Estimated by a model fitted to DFT

{"formula": "HoHg(111)/CuPN2(100)", "xc": "estimated r2SCAN+rVV10", "remark": "this method failed a lab check: work of separation", "separation work [J m-2]": 3.77}
{"formula": "PtSi(100)/Ba2Nb5O9(001)", "xc": "estimated r2SCAN+rVV10", "separation work [J m-2]": 1.58}
{"formula": "Ho(0001)/NbAs(001)", "xc": "estimated r2SCAN+rVV10", "separation work [J m-2]": 3.81}
{"formula": "NdMg2(111)/FeSi(110)", "xc": "estimated r2SCAN+rVV10", "remark": "this method failed a lab check: work of separation", "separation work [J m-2]": 3}
{"formula": "Mo2N(101)/Rb2Se(111)", "xc": "estimated r2SCAN+rVV10", "remark": "this method failed a lab check: work of separation", "separation work [J m-2]": 0.5}
{"formula": "CoAl(110) on CaSnO3(001) (orthorhombic perovskite type)", "xc": "estimated r2SCAN+rVV10", "remark": "this method failed a lab check: a work of adhesion's change between two substrates", "ideal work of separation (W_sep) [J m-2]": 2.38}
{"formula": "Ca(001) on MoN(10−10) (δ-MoN type)", "xc": "estimated r2SCAN+rVV10", "remark": "this method has passed no lab check, and failed one on pairs that react", "ideal work of separation (W_sep) [J m-2]": 2.24}
{"formula": "monoclinic MoO2(100)/hexagonal NbN(10-10)", "xc": "estimated r2SCAN+rVV10", "separation work [J m-2]": 1.71}
{"formula": "VB(001)/NiB(110)", "xc": "estimated r2SCAN+rVV10", "separation work [J m-2]": 6.2}
{"formula": "ThN(111)/HoTe(100)", "xc": "estimated r2SCAN+rVV10", "separation work [J m-2]": 1.68}
{"formula": "Pnma Co2Si(001) on P6/mmm La10Si8O3(10-10)", "xc": "estimated r2SCAN+rVV10", "separation work [J m-2]": 2.89}
{"formula": "I4/mmm TaNi2(001) on Pm-3n Mo3Ge(100)", "xc": "estimated r2SCAN+rVV10", "separation work [J m-2]": 4.74}
{"formula": "SrHBr(001)/BaHfN2(001)", "xc": "estimated r2SCAN+rVV10", "separation work [J m-2]": 0.42}
{"formula": "Co2FeAl(111)/In(001)", "xc": "estimated r2SCAN+rVV10", "separation work [J m-2]": 2.49}
{"formula": "Cu3Al(021)/MgGeP2(110)", "xc": "estimated r2SCAN+rVV10", "remark": "this method failed a lab check: work of separation", "separation work [J m-2]": 1.81}
{"formula": "cubic HfO2(111)/La2O2S(0001)", "xc": "estimated r2SCAN+rVV10", "separation work [J m-2]": 1.01}